| crystal | space group | functional | plasma frequency [eV] |
|---|---|---|---|
| Zr6Ir7Ga16 | Fm-3m | ML-r²SCAN | 2.47 |